Estimates, from a fitted model

# ML-estimated band gap energy [eV]
Rb3ZrFe3P2Se13 = 1.2
Na2Pd0.4Ti0.6Cl4 = 1.9
K2La2Sb2Te9 = 0.72
Tl2NaScI6 = 2.4
NaIn0.8Nd0.2Se2 = 2.4
Lu2TiNiO6 = 2.5
K2Sn3Pt0.01C3O9F1.99 = 3.8
RhSiS = 1.1